Formula; Theory; Remark; Formation energy [eV/atom]
a-ITZO (Zn:In:Sn = 63:27:10); ML-r²SCAN+rVV10; a learned potential made the glass; -1.6